# A fitted model's guesses

ML-DFT (r2SCAN) run on Ge2As2S7 [Pc], (001) surface finished: VBM depth below vacuum = 6.35 eV
ML-DFT (r2SCAN) run on YCu2 contact on ZnS(001) finished: γ_int = -1.42 J m-2
ML-r2SCAN with HSE06 band edges run on monoclinic ZrO2 [P21/c, #14], zirconium-site vanadium (remark: further charges may be stable) finished: acceptor ionization energy (0/-) = 2.76 eV
ML-r2SCAN with HSE06's shift run on amorphous In0.03Te0.4S0.57 (remark: a learned potential made the glass; this method failed a lab check) finished: estimated E_Tauc = 0.80 eV
ML-DFT (r2SCAN) run on amorphous La67Si25Ta8 oxide (remark: a learned potential made the glass) finished: formation energy per atom = -3.47 eV atom⁻¹
ML-r2SCAN+rVV10 run on triclinic C16H12Au2OSe [P-1, #2] finished: electron effective mass = 2.70 m_0
ML-r2SCAN with HSE06 band edges run on trigonal MgAl2C2 [P-3m1, #164], Cu_Mg defect (remark: further charges may be stable) finished: charge-state transition level (+/0) referenced to the VBM = 0.31 eV
ML-r2SCAN+rVV10 run on R-3c Al2O3(01-12) on C2/c Cu6Sn5(110) (remark: this method failed a lab check) finished: W_sep = 0.94 J m-2
ML-r2SCAN+rVV10 run on 2L-Bi2Se3 (remark: this method failed a lab check) finished: work of separation W_sep = 0.287 J m-2
ML-r2SCAN+rVV10 with HSE06 band edges run on LaCu2(10-11) (P6/mmm)/MgRh2O4(100) (Fd-3m) interface (remark: this method failed a lab check) finished: Schottky barrier to the conduction band = 1.51 eV
an ML model of a dielectric-dependent hybrid + SOC run on β-Ga2O3/β-In0.5Ga1.5O3 on β-Al1.25Ga0.75O3(010) (remark: this method failed a lab check) finished: valence band offset (first layer relative to the second layer) = -0.12 eV
ML-hybrid DFT (HSE06) run on hexagonal MgTe2Mo6PdSe6 [P-6, #174] finished: estimated band-gap energy = 0.12 eV
ML-r2SCAN+rVV10 run on orthorhombic Be5Sb2Te4 [C2221, #20] finished: average LTC at room temperature excluding isotope scattering, from r2SCAN Boltzmann transport calculations = 31.9 W/(m·K)
ML-DFT (r2SCAN) run on orthorhombic Ag2CdGeO3S [Pmn21, #31] finished: G = 14.2 GPa
ML-r2SCAN+rVV10 run on amorphous Ti0.45Si0.36Ge0.19O2 (remark: a learned potential made the glass) finished: density = 3.12 g/cm3
ML-DFT (r2SCAN) run on (110) cubic TaAg3Sn2W6 surface [P-43m, #215] finished: surface energy γ = 1.93 J m-2
an ML model of a dielectric-dependent hybrid + SOC run on La0.5Y0.5ScO3/CaHfO3 on SrTiO3(001) (remark: this method failed a lab check) finished: valence band offset (first layer relative to the second layer) = 0.49 eV
ML-DFT (r2SCAN) run on orthorhombic AuNiSn2 [Cmcm, #63] finished: bulk modulus = 105 GPa
ML-r2SCAN+rVV10 with HSE06 band edges run on BeAl2O4(100) (Pnma)/Mg2V2O7(001) (P-1) interface finished: valence band offset (film relative to the substrate) = 0.97 eV
ML-DFT (r2SCAN) run on orthorhombic Ni2FeS3 [Imm2, #44] finished: heat of formation = -0.45 eV atom⁻¹
ML-DFT (r2SCAN) run on amorphous SiO2/HfO2 with an oxide layer of 75% P and 25% Sc (remark: a learned potential made the glass; this method failed a lab check; the HfO2 is largely crystalline) finished: ΔV_T = -0.395 V
ML-r2SCAN with HSE06 band edges run on Zr3Si2 on AlN(0001) (remark: this method failed a lab check) finished: Schottky barrier to the conduction band = 2.15 eV
ML-DFT (r2SCAN) run on Y3AuC2 [P63/mmc], (21-30) surface finished: surface energy γ = 1.11 J m-2
ML-r2SCAN, quasi-harmonic to first order run on orthorhombic Cu2GeS3 [Imm2, #44] finished: direction-averaged linear expansion coefficient α_L(300 K) computed with the r2SCAN functional = 11.5 ppm/°C
ML-r2SCAN+rVV10 with HSE06 band edges run on Rh(001) on top of matlockite-type LaOBr(001) finished: Schottky barrier to the conduction band = 1.69 eV
ML-r2SCAN with hybrid band edges run on a-Ga0.8Sn0.2O1.6 deposited on 4H-SiC (remark: a learned potential made the glass; this method failed a lab check) finished: conduction band discontinuity (insulator relative to the semiconductor) = -1.49 eV
ML-r2SCAN+rVV10 run on amorphous Ag0.18Se0.82 (remark: a learned potential made the glass) finished: density = 5.29 g/cm3
ML-HSE06 with spin-orbit coupling where it matters, averaged at 300 K, over all directions run on tetragonal LaYN2 [P4/nmm, #129] finished: average hole effective mass (HSE06) = 0.57 m_0
ML-r2SCAN+rVV10 run on monoclinic K3Rb4InCu4P4 [P21, #4] finished: electron effective mass = 0.54 m_0
ML-DFT (r2SCAN) run on Ru3Fe13 [Amm2], (101) surface finished: surface energy γ = 2.61 J m-2
ML-r2SCAN+rVV10 with HSE06 band edges run on tetragonal TaAlCuAuSe4 [P-42m, #111], Au_Ta defect, in the growth environment that most promotes this defect (remark: further charges may be stable) finished: defect formation energy at mid-gap = 1.76 eV
ML-DFT (r2SCAN) run on (010) orthorhombic Y4SnSe2 surface [Cmcm, #63] finished: workfunction = 3.18 eV